{"formula": "tungsten monoboride (WB)", "sg": "I4₁/amd, tetragonal", "case": "(1 0 5) surface plane", "xc": "ML-PBEsol", "work function φ [eV]": 4.86}
{"formula": "CaPd4Al2", "sg": "P42/mnm", "case": "(201) surface", "xc": "ML-r2SCAN", "work function φ [eV]": 3.94}
{"formula": "Cs-Rb compound CsRb₂", "sg": "P6₃/mmc, hexagonal", "case": "(213̄0) surface plane", "xc": "ML-r2SCAN+rVV10", "work function φ [eV]": 2.04}
{"formula": "AuSiAl", "sg": "F4̄3m, cubic", "case": "(2 1 0) surface plane", "xc": "ML-r2SCAN", "work function φ [eV]": 4.61}
{"formula": "Li₂GeMo₂", "sg": "R3̄m, rhombohedral", "case": "(011̄8) surface plane", "xc": "ML-r2SCAN", "work function φ [eV]": 3.35}
{"formula": "Mg-Pd-Pt compound Mg₆PdPt₂", "sg": "P3̄m1, trigonal", "case": "(101̄0) surface plane", "xc": "ML-r2SCAN", "work function φ [eV]": 3.46}
{"formula": "barium nickel antimonide (BaNiSb)", "sg": "P6₃/mmc, hexagonal", "case": "(0001) surface plane", "xc": "ML-r2SCAN+rVV10", "work function φ [eV]": 1.49}
{"formula": "AgZnAl", "sg": "Imm2", "case": "(100) surface", "xc": "ML-r2SCAN", "work function φ [eV]": 4.34}